Calculated results with some random noise added

| compound | space group | system | theory | remark | result |
|---|---|---|---|---|---|
| corundum aluminum(III) oxide | - | interstitial phosphorus diffusion, charge state -1 | approximate DFT-HSE06 | - | E_mig for 3D diffusion 1.28 eV |
| monoclinic HfO2 | P21/c | Ti on Hf's site next to interstitial F | approximate DFT-HSE06 | the host may rearrange around Ti_Hf–F_i(0); Ti_Hf–F_i can rearrange into a lower defect | acceptor ionization energy (-1/0) 1.44 eV |